1. titanium chromium gallium carbide (Ti2Cr4Ga3C3) (C2/c): ML-r²SCAN unscreened plasma frequency 1.61 eV
2. Pd5Pt6In (Immm): ML-r²SCAN unscreened plasma frequency 4.62 eV
3. vanadium niobium telluride (V2NbTe6) (P2/m): ML-r2SCAN+rVV10 unscreened plasma frequency 1.75 eV
4. hafnium lead boride (Hf2PbB3) (P-3m1): ML-r²SCAN unscreened plasma frequency 4.42 eV
5. intermetallic HfTiCuAu (P4mm): ML-r²SCAN unscreened plasma frequency 3.98 eV
6. intermetallic ScIn (P4/mmm): ML-r²SCAN unscreened plasma frequency 4.12 eV
7. intermetallic Fe2Pt2Pd3 (C2/m): ML-r²SCAN unscreened plasma frequency 4.67 eV
8. Hf2InNiSnPt2Rh (P3m1): ML-r²SCAN unscreened plasma frequency 3.31 eV
9. Ni5P3Sb2Ta5Zr5 (Imm2): ML-r²SCAN unscreened plasma frequency 2.03 eV
10. C17N9Ti28 (C2/m): ML-r²SCAN unscreened plasma frequency 3.13 eV
11. intermetallic DyNiAg (Pnma): ML-r²SCAN unscreened plasma frequency ω_p from the r²SCAN functional 3.67 eV
12. manganese iron nickel boride (MnFeNi2B2) (P-42m): ML-r²SCAN unscreened plasma frequency 3.76 eV